- calcium rhodium copper antimonide (Ca3Rh2Cu2Sb4) in P-3m1: ML-r2SCAN lowest volume plasmon energy Ep 14.0 eV
- NbTaB in F-43m: ML-r2SCAN total DOS at the Fermi energy calculated with SOC 0.626 per eV per atom
- strontium zirconium arsenide (SrZrAs2) in P6_3/mmc: ML-r²SCAN+rVV10 D(EF) 0.131 per eV per atom
- Hf4MnRu5 in P4/mmm: ML-r2SCAN T_Debye 370 K
- B11C11N18O6 in I-4: ML-r²SCAN+rVV10 shifted to the HSE06 gap n(589 nm) 1.86
- cubic CrN(100) with a tetragonal Pd4Se(001) overlayer: ML-r²SCAN+rVV10 with HSE06 band edges (remark: this method failed a lab check) p-type Schottky barrier 0.99 eV
- Y3Mg11 intermetallic in Immm: ML-r2SCAN vibrational free energy at 298 K -20 meV/atom
- K2CaZn2Se2S2 in P21: ML-r²SCAN+rVV10 vibrational free energy at 600 K -172 meV/atom